Machine-learning estimates for materials that may not exist

Y3Sr/a-HfO2 interface by ML-DFT-r2SCAN (remark: a learned potential made the glass) → unrelaxed interfacial separation energy per unit area 3.39 J m⁻²
crystalline HfScN2 on amorphous ZrO2 by ML-DFT-r2SCAN (remark: a learned potential made the glass) → unrelaxed interfacial separation energy per unit area 2.62 J m⁻²
ReCo/a-Al2O3 interface by ML-DFT-r2SCAN (remark: a learned potential made the glass) → unrelaxed interfacial separation energy per unit area 1.93 J m⁻²
Ni3Ga/a-HfO2 interface, with 4.5 interfacial O atoms per nm² by ML-DFT-r2SCAN (remark: a learned potential made the glass) → unrelaxed interfacial separation energy per unit area 2.63 J m⁻²
Pt3Mo/a-Al2O3 interface, with 4.5 interfacial O atoms per nm² by ML-DFT-r2SCAN (remark: a learned potential made the glass) → unrelaxed interfacial separation energy per unit area 2.17 J m⁻²
crystalline Zn3NbC4/a-HfSiO4 interface by ML-DFT-r2SCAN (remark: a learned potential made the glass) → unrelaxed interfacial separation energy per unit area 1.24 J m⁻²
crystalline W3TiN4/a-HfSiO4 interface by ML-DFT-r2SCAN (remark: a learned potential made the glass) → unrelaxed interfacial separation energy per unit area 0.93 J m⁻²
crystalline NbPt on amorphous HfSiO4 with 2 O/nm² between them by ML-DFT-r2SCAN (remark: a learned potential made the glass) → unrelaxed interfacial separation energy per unit area 2.16 J m⁻²
largely disordered Zn3Pt/a-ZrO2 interface by ML-DFT-r2SCAN (remark: a learned potential made the glass) → unrelaxed interfacial separation energy per unit area 1.34 J m⁻²
CrZn/a-HfO2 interface by ML-DFT-r2SCAN (remark: a learned potential made the glass) → unrelaxed interfacial separation energy per unit area 1.23 J m⁻²
Sn3Ir on amorphous HfSiO4 by ML-DFT-r2SCAN (remark: a learned potential made the glass) → unrelaxed interfacial separation energy per unit area 0.23 J m⁻²
Ti3Ru/a-SiO2 interface by ML-DFT-r2SCAN (remark: a learned potential made the glass) → unrelaxed interfacial separation energy per unit area 3.02 J m⁻²
ScV/a-Al2O3 interface by ML-DFT-r2SCAN (remark: a learned potential made the glass) → unrelaxed interfacial separation energy per unit area 3.94 J m⁻²
Co3Al/a-SiO2 interface by ML-DFT-r2SCAN (remark: a learned potential made the glass) → unrelaxed interfacial separation energy per unit area 0.89 J m⁻²
IrRu/a-HfO2 interface by ML-DFT-r2SCAN (remark: a learned potential made the glass) → unrelaxed interfacial separation energy per unit area 2.11 J m⁻²
largely disordered CaZr on amorphous ZrO2 with 7 O/nm² between them by ML-DFT-r2SCAN (remark: a learned potential made the glass) → unrelaxed interfacial separation energy per unit area 3.70 J m⁻²
Sr3Au on amorphous Al2O3 with 2 O/nm² between them by ML-DFT-r2SCAN (remark: a learned potential made the glass) → unrelaxed interfacial separation energy per unit area 2.33 J m⁻²
crystalline HfZrN2/a-ZrO2 interface by ML-DFT-r2SCAN (remark: a learned potential made the glass) → unrelaxed interfacial separation energy per unit area 2.41 J m⁻²
crystalline RuV/a-ZrO2 interface by ML-DFT-r2SCAN (remark: a learned potential made the glass) → unrelaxed interfacial separation energy per unit area 3.32 J m⁻²
Pb3Bi/a-Al2O3 interface by ML-DFT-r2SCAN (remark: a learned potential made the glass) → unrelaxed interfacial separation energy per unit area 0.25 J m⁻²
Re3Zr on amorphous SiO2 by ML-DFT-r2SCAN (remark: a learned potential made the glass) → unrelaxed interfacial separation energy per unit area 2.23 J m⁻²
CoRe on amorphous HfO2 by ML-DFT-r2SCAN (remark: a learned potential made the glass) → unrelaxed interfacial separation energy per unit area 2.51 J m⁻²
CdPb/a-ZrO2 interface, with 2 interfacial O atoms per nm² by ML-DFT-r2SCAN (remark: a learned potential made the glass) → unrelaxed interfacial separation energy per unit area 1.78 J m⁻²
crystalline VWC2/a-ZrO2 interface by ML-DFT-r2SCAN (remark: a learned potential made the glass) → unrelaxed interfacial separation energy per unit area 1.43 J m⁻²
Ti3Ta/a-HfO2 interface, with 2 interfacial O atoms per nm² by ML-DFT-r2SCAN (remark: a learned potential made the glass) → unrelaxed interfacial separation energy per unit area 4.00 J m⁻²
BeTa on amorphous HfO2 by ML-DFT-r2SCAN (remark: a learned potential made the glass) → unrelaxed interfacial separation energy per unit area 3.32 J m⁻²
crystalline OsVN2/a-ZrO2 interface, with 7 interfacial O atoms per nm² by ML-DFT-r2SCAN (remark: a learned potential made the glass) → unrelaxed interfacial separation energy per unit area 3.62 J m⁻²
crystalline BeSN2/a-HfO2 interface by ML-DFT-r2SCAN (remark: a learned potential made the glass) → unrelaxed interfacial separation energy per unit area 2.22 J m⁻²
crystalline Ru3NbC4/a-Al2O3 interface by ML-DFT-r2SCAN (remark: a learned potential made the glass) → unrelaxed interfacial separation energy per unit area 1.21 J m⁻²
crystalline Ru3Ta/a-Al2O3 interface by ML-DFT-r2SCAN (remark: a learned potential made the glass) → unrelaxed interfacial separation energy per unit area 2.37 J m⁻²
crystalline Pd3V/a-HfO2 interface by ML-DFT-r2SCAN (remark: a learned potential made the glass) → unrelaxed interfacial separation energy per unit area 2.21 J m⁻²
Ga3Cu/a-ZrO2 interface, with 2 interfacial O atoms per nm² by ML-DFT-r2SCAN (remark: a learned potential made the glass) → unrelaxed interfacial separation energy per unit area 1.74 J m⁻²